Within ML-r²SCAN, LaPd3Cu9 [Immm, orthorhombic] is found to have an rms band velocity at the Fermi level of 5.6 ×10⁵ m/s.
Ti2AuC [P63/mmc] was studied in ML-r²SCAN, where its rms band velocity at the Fermi level equals 3.1 ×10⁵ m/s.
Within ML-r²SCAN, Sc8P3OS4 [R-3m] is found to have an rms band velocity at the Fermi level of 5.0 ×10⁵ m/s.
Ca4Fe3Ge [Pmm2, orthorhombic] was studied in ML-r²SCAN, where its rms band velocity at the Fermi level equals 2.6 ×10⁵ m/s.
Li5Ag4Au [P4/mmm, tetragonal] was studied in ML-r²SCAN, where its rms band velocity at the Fermi level equals 11 ×10⁵ m/s.
Within ML-r²SCAN, Mg6Pt2Ni [P-3m1] is found to have an rms band velocity at the Fermi level of 7.4 ×10⁵ m/s.
Within ML-r²SCAN, ZrTaRu2Si2 [Pm, monoclinic] is found to have an rms band velocity at the Fermi level of 3.4 ×10⁵ m/s.
Within ML-r²SCAN+rVV10, Y6ZrBi2 [P-62m, hexagonal] is found to have an rms band velocity at the Fermi level of 2.0 ×10⁵ m/s.
Y6AsP2Se3 [C2/m] was studied in ML-r²SCAN, where its rms band velocity at the Fermi level equals 6.6 ×10⁵ m/s.
Within ML-r²SCAN, Mg8Pt2Ga [C2/m] is found to have an rms band velocity at the Fermi level of 7.9 ×10⁵ m/s.
Sr6Ag6Y [Immm, orthorhombic] was studied in ML-r²SCAN, where its rms band velocity at the Fermi level equals 3.9 ×10⁵ m/s.
Within ML-r²SCAN, Rh4AuZn5 [P4/mmm] is found to have an rms band velocity at the Fermi level of 7.1 ×10⁵ m/s.
BaHfZr6MnN9 [R3m] was studied in ML-r²SCAN, where its rms band velocity at the Fermi level equals 4.2 ×10⁵ m/s.
CaCuSn [Pnma, orthorhombic] was studied in ML-r²SCAN, where its rms band velocity at the Fermi level equals 5.4 ×10⁵ m/s.
ZrPd2 [C2/m, monoclinic] was studied in ML-r²SCAN, where its rms band velocity at the Fermi level equals 4.2 ×10⁵ m/s.
SrIrZn2Mn [P4/mmm] was studied in ML-r²SCAN, where its rms band velocity at the Fermi level equals 5.3 ×10⁵ m/s.
Pt4In2BN [P2/m, monoclinic] was studied in ML-r²SCAN, where its rms band velocity at the Fermi level equals 6.5 ×10⁵ m/s.
YMgNiIr [F-43m, cubic] was studied in ML-r²SCAN, where its rms band velocity at the Fermi level equals 5.0 ×10⁵ m/s.
Within ML-r²SCAN, Pt6Pd5Ge [Immm, orthorhombic] is found to have an rms band velocity at the Fermi level of 2.7 ×10⁵ m/s.
Within ML-r²SCAN, Zn12FeRu7 [I4/mmm] is found to have an rms band velocity at the Fermi level of 3.5 ×10⁵ m/s.
Within ML-r²SCAN, Fe9CuNi2MoC2 [C2/m] is found to have an rms band velocity at the Fermi level of 1.9 ×10⁵ m/s.
Within ML-r²SCAN+rVV10, PdIrS4 [P2/m] is found to have an rms band velocity at the Fermi level of 4.9 ×10⁵ m/s.
Within ML-r²SCAN, ZrIrSi [Pnma, orthorhombic] is found to have an rms band velocity at the Fermi level of 3.1 ×10⁵ m/s.
La2Rh5Ge4 [Fmmm, orthorhombic] was studied in ML-r²SCAN, where its rms band velocity at the Fermi level equals 4.1 ×10⁵ m/s.